Approximate values: calculated results with some random noise added.

The approximate r2SCAN meta-GGA functional places the strongest segregation energy for Pb in Mo at 650 K at about -1.87 eV.
If you need the strongest segregation energy for Cu in Ag at 700 K, approximate r2SCAN meta-GGA gives about -0.31 eV.
The value we adopt for the approximate r2SCAN meta-GGA strongest segregation energy of Cu dissolved in Ni at 600 K is -0.1 eV.
Our approximate r2SCAN meta-GGA estimate of the strongest segregation energy for vanadium dissolved in W at 850 K is -0.22 eV.
[approximate r2SCAN meta-GGA] The strongest segregation energy for Pb solute in hcp Co at 850 K is about -0.54 eV.
The predicted strongest segregation energy for H dissolved in Co at 550 K, using approximate r2SCAN meta-GGA, is -0.32 eV.
Here the strongest segregation energy for As in Al at 400 K is given by approximate r2SCAN meta-GGA as about -0.85 eV.
